Estimates, from a fitted model

For each compound: ML-estimated ion-clamped dielectric constant; ML-estimated highest zone-center phonon frequency [cm⁻¹]; ML-estimated energy of formation [eV/atom]; ML-estimated indentation hardness [gigapascals]; ML-estimated volume modulus [GPa]
Sr$_{4}$Se$_{3}$O$_{10}$ 3.23, 797, -2.27, 3.11, 55
ScSn$_{2}$GaO$_{7}$ 3.93, 826, -2.45, 11.5, 198
Ag$_{0.05}$Au$_{0.95}$S 11.0, 356, -0.03, 1.08, 38.1